Provenance: each value below was estimated by a machine-learned model emulating the named method, and none was calculated or measured. Some random noise has been added.

Note on the nearest-neighbour configuration of P occupying one As site and substitutional Mg on the Ga site in GaAs: defect-pair binding energy (all species neutral, positive for attraction) with estimated HSE06 is about 0.5 eV.
For Y at a site normally held by Sn with the V_O defect as its nearest neighbour in litharge-type SnO, we find the estimated HSE06 defect binding energy (pair and separate parts all uncharged, positive means bound) to be 0.4 eV.
Estimated HSE06 puts the pair binding energy (energy of the isolated neutral defects minus that of the neutral pair) for an adsorbed Sc atom as a nearest neighbour of an added Ru atom on top of the layer in monolayer MoS2 at about 1.9 eV.
The predicted pair binding energy for a defect pair in CdTe (F-43m) with one H atom in an interstitial position next to an extra Li atom between lattice sites (remark: all defects neutral), using estimated HSE06, is about 0.60 eV.
Estimated HSE06 pair stabilization energy (energy saved by combining two neutral defects into a neutral complex) for a pair of adjacent defects in rutile SnO2 comprising an empty Sn lattice site and Ba occupying one Sn site: 2.3 eV.
Within the estimated HSE06 approximation, the neutral-pair binding energy for the centre in ZrO2 (P21/c) resulting from the capture of Li at an interstitial site by a vacant Zr site takes the value 5.6 eV.
The estimated HSE06 result for the pair binding energy of a defect pair in monolayer WSe2 with a single Ag atom replacing W next to the V_Se defect (remark: all defects neutral) is 1.6 eV.
Checked the estimated HSE06 pairing energy (isolated neutral defects minus neutral pair, positive if bound) for one Bi atom in place of a host O atom as a nearest neighbour of the Pd_i defect in litharge-type SnO and got 0.7 eV.
Evaluating the binding energy (neutral pair relative to its separate neutral parts, positive if bound) for a defect pair in monolayer MoSe2 with an added W atom on top of the layer next to substitutional C on the Mo site with estimated HSE06 gives about 5.56 eV.
The predicted binding energy (energy released when two neutral defects form a neutral pair) for the defect formed when the Cd monovacancy captures an interstitial vanadium atom in CdTe, using estimated HSE06, is about 3.8 eV.
